## Ti-terminated PbTiO3(100) covered by W(110)
ML-r²SCAN+rVV10 results
remark: this method failed a lab check
reversible work per unit area to separate the interface into two free surfaces: 2.28 J m-2

## LaScO3(001) on a CdP2(100) substrate
ML-r²SCAN+rVV10 results
remark: this method failed a lab check
work per unit area to separate the interface into two free surfaces: 0.88 J m-2

## orthorhombic B2SnO5(110) surface (Cmcm)
an ML model of the study of adsorption in HSE06 (starting from r²SCAN's structures) results
HSE06 adsorption energy of F: 1.73 eV

## Sn solute in Ag at 450 K
ML-r²SCAN results
Gibbs energy of GB segregation: -0.16 eV

## amorphous 77.3SiO2·13.6B2O3·9.1WO3
ML-r²SCAN+rVV10 results
remark: a learned potential made the glass
Young's modulus of elasticity: 49.3 GPa

## orthorhombic IrNi2B3(121) surface (Pnma)
ML-PBEsol results
E_surf: 2.04 J m-2

## Y16As15RuO48 (Pnma)
ML-HSE06 results
predicted bandgap: 2.34 eV

## amorphous La59Fe30Si11 oxide
ML-r²SCAN+rVV10 results
remark: a learned potential made the glass
Young's modulus of elasticity: 79 GPa

## orthorhombic La2VGa2(010) surface (Cmcm)
ML-r²SCAN results
E_surf: 0.61 J m-2

## CsGa(SeO4)2 (C2/m)
ML-r²SCAN results
predicted bandgap: 3.88 eV

## Si(111)–Nb2Se3 interface
ML-r²SCAN results
interface energy E_int: 0.83 J m-2

## ZnO(11-20)/InAs(100) stack
ML-r²SCAN+rVV10 with HSE06 band edges results
valence-band edge of ZnO above that of InAs: -1.89 eV